Predictions of a model fitted to DFT for real and hypothetical materials.

ML-HSE06 + spin-orbit coupling predicts that CdTe/Cd0.5625Mg0.4375Te on MgSe0.1875Te0.8125(110) (remark: this method failed a lab check) has a valence-band offset (CdTe minus Cd0.5625Mg0.4375Te) of 0.35 eV.
ML-r2SCAN with hybrid band edges gives the a-Hf0.7Ge0.3O2/monolayer MoS2 interface (remark: a learned potential made the glass; this method failed a lab check) a conduction band offset (CBO, Hf0.7Ge0.3O2 relative to MoS2) of 1.88 eV.
ML-r2SCAN, quasi-harmonic to first order predicts that La5Sb3 (space group Pnma, no. 62) has a mean linear thermal expansion coefficient at room temperature from r2SCAN of 11.5 ×10⁻⁶ K⁻¹.
ML-r2SCAN+rVV10 predicts that Zn4Se3S (space group Pmn21) has a r2SCAN-BTE orientationally averaged lattice thermal conductivity at room temperature in the isotopically pure limit of 16.0 W m-1 K-1.
ML-r2SCANh gives ZnGa2O4 (space group Fd-3m, no. 227) an electronic part of the relative permittivity (ε_el) of 3.66.
ML-r2SCAN gives CuAg3Te3MoSe (space group P21, no. 4) a bulk modulus of 34.0 GPa.
an ML model of a learned potential predicts that amorphous Te0.42As0.29Ge0.22Se0.07 has a density of 5.04 g/cm3.
ML-r2SCAN gives Na3PtAg2Sn3 (space group Cmc21, no. 36) a formation energy of -0.27 eV per atom.
ML-r2SCAN+rVV10 predicts that Ta2O5 (space group C2221, no. 20) (300 K) has an isotopically pure lattice thermal conductivity of 4.8 W m-1 K-1.
ML-r2SCAN gives K2Mg2Sn2O7 (space group P-31m) a hole eff. mass of 3.7 m_e.
ML-r2SCAN predicts that Cr5MnCo6 (space group Cmmm, no. 65) has a predicted electronic band gap of 0.00 eV.
ML-HSE06 gives F_O in Ca4Nb2O9 (space group P21/c, no. 14) (remark: further charges may be stable) an ε(+/0) − E_v of 4.39 eV.
ML-r2SCAN gives Ca2SiO4 (space group Pna21, no. 33) a predicted electronic band gap of 5.28 eV.
ML-r2SCAN gives a single Pd ↔ Zn site swap in γ-Pd2Zn11 (charge: 0) a ΔE for site exchange of a nearby atom pair of 0.32 eV.
ML-r2SCAN gives a (101) slab of Sr2Th4H13 (space group Pmmm, no. 47) an electron work function of 2.54 eV.
ML-r2SCAN gives Nb4Ru5Zn (space group P4/mmm, no. 123) a formation energy of -0.28 eV per atom.
ML-r2SCAN+rVV10 with HSE06 band edges predicts that tetragonal Cu2CdGeSe4 (001) grown on cubic PbS (100), coincidence cell 2 has a valence-band offset (Cu2CdGeSe4 minus PbS) of -0.20 eV.
an ML model of a learned potential predicts that amorphous Ge31Si19S50 has a density of 2.61 g/cm3.
ML-r2SCAN gives CaFe4Ru45Os6 (space group P-6m2, no. 187) a modulus of rigidity of 171 GPa.
ML-r2SCAN+rVV10 gives amorphous silicon yttrium zirconium oxynitride (Si0.51Y0.35Zr0.14O1.691N0.089) (remark: a learned potential made the glass) a density of 3.91 g/cm3.
ML-r2SCAN+rVV10 predicts that KTlBr4 (space group I41/a) has a m_e* of 0.58 m_e.
ML-r2SCAN predicts that EuPdIn4 (space group Cmcm, no. 63) has a modulus of rigidity of 29.3 GPa.
ML-HSE06 + spin-orbit coupling gives the In0.6875Al0.3125As0.6875P0.3125/GaAs heterojunction, coherently strained to (001)-oriented Al0.3125Ga0.6875As (remark: this method failed a lab check) a valence-band offset (In0.6875Al0.3125As0.6875P0.3125 minus GaAs) of -0.09 eV.
ML-r2SCAN+rVV10 gives v_As (q = 0) in As2O5 (space group P21/m, no. 11) (As-rich growth conditions) a formation energy E_f of 8.67 eV.